Surrogate-model predictions

At the ML-r²SCAN+rVV10 level, cubic BaZrO3(100) grown on trigonal SrMg2Sb2(0001) shows a work of separation of 1.29 J/m².

According to ML-r²SCAN+rVV10, hexagonal WC(11-20) grown on cubic RbBr(100) (remark: this method failed a lab check: work of separation) has a work of separation of 0.72 J/m².

According to ML-r²SCAN+rVV10, cubic YbHg(100) grown on face-centered cubic Ag(111) has a work of separation of 2.22 J/m².

At the ML-r²SCAN+rVV10 level, rhombohedral Ba3Nb2O8(0001) grown on zircon-type CaCrO4(110) shows a work of separation of 0.63 J/m².

At the ML-r²SCAN+rVV10 level, Fm-3m CaS(100) on P4/nmm ThOSe(001) shows a work of separation of 0.78 J/m².

At the ML-r²SCAN+rVV10 level, fcc Rh(111) grown on rhombohedral RbDyS2(10-11) (remark: this method failed a lab check: work of separation) shows a work of separation of 1.29 J/m².

At the ML-r²SCAN+rVV10 level, rhombohedral InSe(0001) grown on trigonal SrMg2N2(0001) shows a work of separation of 0.41 J/m².

According to ML-r²SCAN+rVV10, triclinic HfZrO4(001) [baddeleyite (001)] grown on α-CdP2(100) has a work of separation of 0.92 J/m².

According to ML-r²SCAN+rVV10, NiAl(110) on a SiO2(111) (α-cristobalite type) substrate (remark: this method failed a lab check: a work of adhesion's change between two substrates) has a work of separation of 0.8 J/m².

At the ML-r²SCAN+rVV10 level, α-Ta(110) grown on orthorhombic NiGe(001) shows a work of separation of 3.74 J/m².

At the ML-r²SCAN+rVV10 level, fcc Pt(110) grown on rutile RuO2(100) shows a work of separation of 2.16 J/m².

At the ML-r²SCAN+rVV10 level, cubic InP(100) grown on orthorhombic KNbO3(100) shows a work of separation of 0.68 J/m².

At the ML-r²SCAN+rVV10 level, α-MoB(001) grown on cubic Laves phase YNi2(100) shows a work of separation of 4.06 J/m².

According to ML-r²SCAN+rVV10, hexagonal Pt2B(0001) grown on trigonal SnSe2(0001) (remark: this method failed a lab check: work of separation) has a work of separation of 1.26 J/m².

According to ML-r²SCAN+rVV10, R3m NiS(02-21) on Pm-3m PrHg(110) has a work of separation of 2.48 J/m².

According to ML-r²SCAN+rVV10, tetragonal AgAlSe2(110) grown on 4H-CdBr2(0001) [4H polytype] has a work of separation of 0.18 J/m².

According to ML-r²SCAN+rVV10, hexagonal MoN(10-10) grown on orthorhombic YSi(111) has a work of separation of 2.84 J/m².

At the ML-r²SCAN+rVV10 level, 1T-PtTe2(0001) grown on marcasite-type CuSe2(001) shows a work of separation of 0.41 J/m².

At the ML-r²SCAN+rVV10 level, tetragonal SrGa4(112) grown on tetragonal CdSiAs2(101) (remark: this method failed a lab check: work of separation) shows a work of separation of 0.92 J/m².

According to ML-r²SCAN+rVV10, hexagonal Hf(10-10) grown on hexagonal TaB2(0001) has a work of separation of 6.93 J/m².

According to ML-r²SCAN+rVV10, tetragonal CuAu(101) grown on orthorhombic RuB2(001) has a work of separation of 3.1 J/m².

According to ML-r²SCAN+rVV10, tetragonal Zr5Te4(110) grown on L12 HfIr3(100) has a work of separation of 2.84 J/m².

At the ML-r²SCAN+rVV10 level, FeB-type ZrGe(001) grown on tetragonal VNi3(101) shows a work of separation of 3.7 J/m².

At the ML-r²SCAN+rVV10 level, rhombohedral Ti2O3(0001) grown on rhombohedral ZnGeO3(0001) (remark: this method failed a lab check: work of separation) shows a work of separation of 2.77 J/m².